# Neural-network predictions for possibly hypothetical materials (not first-principles results)

Calculations on ScAg<sub>2</sub>Au<sub>2</sub> [P4/mbm, tetragonal] with ML-r²SCAN yield a lowest plasmon of 9.2 eV.
Calculations on GaRhAl<sub>2</sub> [Fm-3m, cubic] with ML-r²SCAN yield a lowest plasmon of 18.2 eV.
With ML-r²SCAN, we obtain for ordered TiCo<sub>2</sub>Sn<sub>0.75</sub>Si<sub>0.25</sub> [I4/mmm, tetragonal] a lowest plasmon of 17.8 eV.
Calculations on Ba<sub>6</sub>Pd<sub>2</sub>Au [P-31m, trigonal] with ML-r²SCAN yield a lowest plasmon of 5.6 eV.
With ML-r²SCAN, we obtain for CoIr2 [R-3m] a lowest plasmon of 17.8 eV.
Calculations on WGe [P4/nmm] with ML-r²SCAN yield a lowest plasmon of 22.1 eV.
Calculations on Ca3Ir4Sn4 [Immm] with ML-r²SCAN yield a lowest plasmon of 13.5 eV.
With ML-r²SCAN, we obtain for BaRhSn<sub>4</sub> [Cmcm, orthorhombic] a lowest plasmon of 12.5 eV.